To the reader: each result here is what a machine-learned model estimates the named functional would give, not a calculation or measurement. Some random noise has been added.

According to ML-HSE06, the binding energy of the added interstitial for silicon containing a single H interstitial attached to the B2V complex (remark: all defects neutral) equals 3.16 eV.
For a single B4V defect in germanium with the Ag_i defect attached (remark: all defects neutral), ML-HSE06 gives the incremental interstitial binding energy as 3.36 eV.
Based on ML-r2SCAN+rVV10, the separation energy per unit area (after relaxation, impurity kept on the side that minimizes the energy) for a film of Ba(110) on rock salt-type MgO(001) with 4.7e14 N atoms per square centimetre at the interface (remark: this method failed a lab check: a work of adhesion's change between two substrates) is estimated at 0.33 J/m2.
For an interface between LaZn4 and Si(001) containing the Hf_i defect (remark: an idealized interface), the ML-r2SCAN solute segregation energy (energy with the dopant at its preferred interface site less that with it in the semiconductor) is -1.7 eV.
In the ML-HSE06 description of zircon, ZrSiO4 with a single Mg atom replacing Zr sitting right next to Ba occupying one Zr site, the binding energy (separated minus paired, all defects neutral) is -0.2 eV.
This section concerns a single Sc interstitial next to an interstitial Cr atom in ZrO2, whose neutral binding energy (referenced to the two isolated neutral defects, positive if pairing is favoured) in ML-HSE06 is 0.1 eV.
For a single B interstitial adjacent to the Pd_i defect in wurtzite BeO (remark: all defects neutral), the ML-HSE06 binding energy is 1.80 eV.
Turning to one Bi atom in place of a host Zr atom and the Zr monovacancy on neighbouring sites in Hf0.5Zr0.5O2 in hafnia's polar orthorhombic form, with Hf and Zr in alternate (001) planes (remark: all defects neutral), the ML-HSE06 pair binding energy amounts to 3.4 eV.
Entry for TiO2 (I41/amd) containing the Mn interstitial and the Sr-on-Ti substitution as nearest neighbours: ML-HSE06 pair stabilization energy (energy saved by combining two neutral defects into a neutral complex) = about 4.2 eV.
In the ML-r2SCAN description of the Be-on-Si substitution at an interface site in the amorphous TaYO4/Si(001) stack (remark: an idealized interface; a learned potential made the glass), the best-site segregation energy is -2.0 eV.
